A fitted model's guesses for real and hypothetical materials (not first-principles results)

1. Sc3RuC4 on ZnO(000-1): ML-r²SCAN specific interface energy γ$_{i}$ -4.6 J m⁻²
2. TiSi deposited on 6H-SiC (000$\bar{1}$): ML-r²SCAN specific interface energy γ$_{i}$ 2.0 J m⁻²
3. TaCr$_{2}$ deposited on β-Ga$_{2}$O$_{3}$ (010): ML-r²SCAN specific interface energy γ$_{i}$ 0.7 J m⁻²
4. HfGa3 on BeTe(110): ML-r²SCAN specific interface energy γ$_{i}$ 1.0 J m⁻²
5. YSi deposited on H-terminated diamond (001): ML-r²SCAN specific interface energy γ$_{i}$ 1.4 J m⁻²
6. AuSn deposited on Ga$_{2}$AsSb (110): ML-r²SCAN specific interface energy γ$_{i}$ 0.5 J m⁻²
7. Sc$_{3}$B$_{5}$ deposited on 6H-SiC (0001): ML-r²SCAN specific interface energy γ$_{i}$ 1.0 J m⁻²
8. MoAl$_{5}$ deposited on 3C-SiC (001): ML-r²SCAN specific interface energy γ$_{i}$ 2.2 J m⁻²
9. Hf on F-terminated diamond(111): ML-r²SCAN specific interface energy γ$_{i}$ -4.0 J m⁻²
10. HfNi$_{2}$Si$_{2}$ deposited on Ge (111): ML-r²SCAN specific interface energy γ$_{i}$ 1.1 J m⁻²
11. ScSi on AlN(0001): ML-r²SCAN specific interface energy γ$_{i}$ 1.8 J m⁻²
12. C$_{49}$-TiSi$_{2}$ deposited on β-Ga$_{2}$O$_{3}$ (100): ML-r²SCAN specific interface energy γ$_{i}$ -1.6 J m⁻²
13. Hf deposited on Cd$_{2}$SeTe (110): ML-r²SCAN specific interface energy γ$_{i}$ -0.1 J m⁻²
14. PdZn deposited on GaSb (001): ML-r²SCAN specific interface energy γ$_{i}$ 0.7 J m⁻²
15. K deposited on O-terminated diamond (001): ML-r²SCAN specific interface energy γ$_{i}$ -2.7 J m⁻²
16. NiGe deposited on AlN (000$\bar{1}$): ML-r²SCAN specific interface energy γ$_{i}$ 2.2 J m⁻²
17. Y$_{3}$Si$_{5}$ deposited on GaN (000$\bar{1}$): ML-r²SCAN specific interface energy γ$_{i}$ 0.3 J m⁻²
18. WGe$_{2}$ deposited on In$_{2}$AsP (110): ML-r²SCAN specific interface energy γ$_{i}$ 1.2 J m⁻²
19. Ni$_{2}$Si deposited on AlSb (110): ML-r²SCAN specific interface energy γ$_{i}$ 1.1 J m⁻²
20. ZrW2 on GaN(000-1): ML-r²SCAN specific interface energy γ$_{i}$ -0.8 J m⁻²
21. ZrSi deposited on InAs (110): ML-r²SCAN specific interface energy γ$_{i}$ 0.6 J m⁻²
22. Sc$_{3}$CoC$_{4}$ deposited on Cd$_{2}$SeTe (001): ML-r²SCAN specific interface energy γ$_{i}$ -0.8 J m⁻²
23. NiGa deposited on Si (001), with Zr segregation: ML-r²SCAN specific interface energy γ$_{i}$ 0.5 J m⁻²
24. Sb deposited on InAlP$_{2}$ (110): ML-r²SCAN specific interface energy γ$_{i}$ 0.6 J m⁻²
25. NiSi deposited on diamond (110): ML-r²SCAN specific interface energy γ$_{i}$ 4.0 J m⁻²
26. RhO2 on ZnTe(001): ML-r²SCAN specific interface energy γ$_{i}$ -1.2 J m⁻²
27. Mo$_{2}$C deposited on CdZnTe$_{2}$ (110): ML-r²SCAN specific interface energy γ$_{i}$ 1.7 J m⁻²
28. WGe$_{2}$ deposited on InAlAs$_{2}$ (110): ML-r²SCAN specific interface energy γ$_{i}$ 1.3 J m⁻²
29. CoGa$_{3}$ deposited on GaAs (001): ML-r²SCAN specific interface energy γ$_{i}$ 0.9 J m⁻²
30. ZrIr2 on GaSb(110): ML-r²SCAN specific interface energy γ$_{i}$ 0.7 J m⁻²
31. YGa2 on ZnO(10-10): ML-r²SCAN specific interface energy γ$_{i}$ -1.4 J m⁻²
32. VSi$_{2}$ deposited on BAs (001): ML-r²SCAN specific interface energy γ$_{i}$ 1.7 J m⁻²